Surrogate-model predictions

## MgO, diffusion of interstitial Ba, +2 charge state
ML-r2SCAN results
migration barrier: 2.44 eV

## AlAs, diffusion of interstitial O, -2 charge state
ML-estimated HSE06 results
migration barrier: 2.11 eV